Neural-network predictions for materials that may not exist (not first-principles results).

CsAgSi2Te4 in Fmm2 was studied in ML-DFT (r2SCAN), where its formation energy from the elements equals -0.38 eV atom⁻¹.
Within ML-r2SCAN+rVV10, Li6ZnO4 in #2 is found to have a formation energy from the elements of -1.94 eV atom⁻¹.
Within ML-r2SCAN+rVV10 with HSE06 band edges, a cubic TiW(111) [bcc (111)] contact on hexagonal Mg3BN3(10-10) (remark: this method failed a lab check) is found to have an n-type Schottky barrier height of 0.47 eV.
Within ML-r2SCAN with hybrid band edges, amorphous Ga0.5Sn0.5O1.07N0.46 on SiGe3 (remark: a learned potential made the glass; this method failed a lab check) is found to have a conduction band discontinuity ΔE_c (positive if higher in Ga0.5Sn0.5O1.07N0.46) of -0.39 eV.
Within ML-DFT (r2SCAN), CaAl2O4 in Pnma is found to have a bulk modulus K of 204 GPa.
Within ML-hybrid DFT (HSE06), Rb4LiCu3F12 in I4/mmm is found to have a predicted bandgap energy of 0.74 eV.
Within ML-HSE06 + spin-orbit coupling, Hg0.6875Zn0.3125S0.375Te0.625/Zn0.4375Cd0.5625Se0.1875Te0.8125 on GaSb(001) (remark: this method failed a lab check) is found to have a valence band discontinuity ΔE_v (positive if higher in Hg0.6875Zn0.3125S0.375Te0.625) of 0.07 eV.
Within ML-r2SCAN with HSE06 band edges, O vacancy in Zr2SnO6 in P321 (remark: further charges may be stable) is found to have a charge-state transition level (0/1-) referenced to the VBM of 4.68 eV.
non-crystalline Zr19.4Mg9.9Hf7.3O63.4 was studied in ML-r2SCAN+rVV10 (remark: a learned potential made the glass), where its Young's modulus equals 139 GPa.
Ba2NpSc2TiO9 in P-1 was studied in ML-r2SCAN0, where its predicted bandgap energy equals 4.12 eV.
Within ML-hybrid DFT (HSE06), LaBiSnS5 in Pbam is found to have a predicted bandgap energy of 0.85 eV.
Within ML-r2SCAN, quasi-harmonic to first order, Hf2Pd5AuB2 in #62 is found to have a r2SCAN-calculated average linear thermal expansivity at T = 300 K of 10.3 ppm/°C.